Output of a DFT surrogate.

Task: estimate the ML-DD-RSH-CAM result for Sn on In's site in Ba4In2Te2Se5 (P4/mbm) (remark: further charges may be stable).
Answer: (+1/0) defect level above the top of the valence band 1.81 eV

Q: What does ML-r²SCAN with HSE06 band edges give for a F substitutional on S in orthorhombic BeZnS2 (Pmn21) (remark: further charges may be stable)?
A: The (+1/0) defect level above the top of the valence band is 2.72 eV.